Estimates, from a fitted model

ML-estimated formation enthalpy [eV per atom]
Sr2Ir3O8 is -1.66
GeS0.2O0.8 is -1.14
Mn7O12Sn is -2.00
ErCd1.99Ga0.01 is -0.37
Pr2SSe2 is -2.30
ZrNi4As is -0.55
H6NaP is -0.04
InAu is -0.25
Zn3CSe3O14 is -1.22
B2Ba9C4Cl8 is -1.63
Cu0.98Ga0.02O is -0.81
Ti2FePt (Pm-3m) is -0.59
AlO3Rh is -2.16
C2Pd2 is 0.23
N8O is 0.58
LaH2.61Cl0.29 is -0.90